| formula | symmetry | case | method | remark | result |
|---|---|---|---|---|---|
| Si0.21875Ge0.78125/Si0.28125Ge0.71875 on InP(001) | - | - | ML-HSE06 + spin-orbit coupling | this method failed a lab check | conduction band step from Si0.21875Ge0.78125 to Si0.28125Ge0.71875 -0.02 eV |
| Ac7NbV8O32 | C2 | - | ML-r²SCAN | - | compression modulus 106 GPa |
| Cs3Na2PbBr9 | P63mc | - | ML-r2SCAN+U | - | m_e* 0.75 m_0 |
| Ag2Zr(SO3)2F2 | P1 | - | ML-r²SCAN | - | m_e* 2.33 m_0 |
| Ba2SnS4 | F-43m | (110) surface, from the bulk band edges | ML-HSE06 | - | VBM depth below vacuum 5.81 eV |
| Cu6WSiS8 | P63mc | (21-30) surface plane | ML-r²SCAN | - | VBM depth below vacuum 4.98 eV |
| LiSe | C2/m | - | ML-r2SCAN+rVV10 | - | mean linear CTE at 300 K 26.3 ppm/°C |
| Ca3TeO2 | R3 | - | ML-r²SCAN | - | Tr(κ_L)/3 of the isotopically pure material at 300 K (BTE, r2SCAN functional) 2.97 W/m·K |
| a-SbTe (atomic ratio Sb:Te = 19:81) | - | - | an ML model of a learned potential | - | density (d) 6.07 g/cm3 |
| Mn3Ni12Ga | P4/mmm | - | ML-r²SCAN | - | plasma frequency ω_p 4.73 eV |
| K2AgPS4 | Fddd | (011) surface plane, from the bulk band edges | ML-r2SCAN+rVV10 | - | VBM depth below vacuum 4.42 eV |
| junction between BaGe0.5Sn0.5O3 and SrTi0.5Hf0.5O3, strained to KNbO3 (001) | - | - | an ML model of a dielectric-dependent hybrid + spin-orbit coupling | this method failed a lab check | valence band step from SrHf0.5Ti0.5O3 to BaSn0.5Ge0.5O3 0.01 eV |
| baria | P63mc | - | ML-r2SCANh | - | static relative permittivity 11.1 |
| Li2Ga2Te3Se | C2 | (001) surface | ML-r2SCAN+rVV10 | - | VBM depth below vacuum 5.56 eV |
| TiS5 | Cmcm | (010) surface plane | ML-RPBE | - | DFT-RPBE HCOO adsorption energy 0.50 eV |
| Y2O2(O2) | C2/m | (001) surface plane | ML-r²SCAN | - | VBM depth below vacuum 5.70 eV |
| Cu2HgTiSe4 | I-42m | temp. 300 K | ML-r2SCAN+rVV10 | - | κ_L (isotopically pure) 1.00 W/m·K |
| Zn6GaGe | Pmmm | - | ML-r²SCAN | - | plasma frequency ω_p 9.22 eV |
| YHfCu10 | Pmmm | - | ML-r²SCAN | - | compression modulus 137 GPa |
| AlSF | C2/m | - | ML-r2SCAN+rVV10 | without LO-TO splitting | top zone-centre optical mode 669 cm⁻¹ |
| Pt(001) deposited on YAlO3(100) (orthorhombic perovskite structure) | - | - | ML-r2SCAN+rVV10 with HSE06 band edges | - | electron injection barrier 4.04 eV |
| AgCoO2(0001) with a ZnTe(110) overlayer | - | - | ML-r2SCAN+rVV10 with HSE06 band edges | - | valence band step from AgCoO2 to ZnTe 0.26 eV |
| Y3CPb | Cmmm | - | ML-r²SCAN | - | estimated energy band gap 0.00 eV |
| MoCo | P21/m | - | ML-r²SCAN | - | formation enthalpy 0.13 eV per atom |
| SrSnO3/SrHfO3 on YLuO3(001) | - | - | an ML model of a dielectric-dependent hybrid + spin-orbit coupling | this method failed a lab check | conduction band step from SrSnO3 to SrHfO3 2.36 eV |
| P6/mmm TaB2(10-12) on P3m1 CuScS2(11-20) | - | - | ML-r2SCAN+rVV10 | this method failed a lab check | separation work 2.21 J/m^2 |
| W | Im-3m | dilute Co solute | ML-r²SCAN | - | solution energy relative to the elemental solute 1.19 eV |
| NaSmSe2 | R-3m | temp. 300 K | ML-r2SCAN+rVV10 | - | κ_L (isotopically pure) 3.5 W/m·K |
| La5Ru2Au | I4/mcm | Ru migration by the interstitial mechanism, path: the easiest | ML-r2SCAN on a learned potential's paths | - | migration barrier 0.56 eV |
| Ca3Y in contact with amorphous HfO2, interfacial oxygen 4.5 nm⁻² | - | - | ML-r²SCAN | a learned potential made the glass | W_sep (unrelaxed) 3.38 J/m^2 |
| amorphous SiO2/HfO2 with an oxide layer of 75% Gd and 25% Ca | - | - | ML-r²SCAN | a learned potential made the glass; this method failed a lab check; the HfO2 is largely crystalline | gate threshold voltage shift -0.592 V |
| C22H18CuEr2P2O18 | P-1 | - | ML-HSE06 | 4f levels left out | estimated energy band gap 3.95 eV |